a-ZrO2 with a TcZr overlayer, with 7 interfacial O atoms per nm²; ML-r2SCAN meta-GGA (remark: a learned potential made the glass; this method failed a lab check); effective work function 3.78 eV
a-SiO2 with an AuCa overlayer; ML-r2SCAN meta-GGA (remark: a learned potential made the glass; this method failed a lab check); effective work function 3.07 eV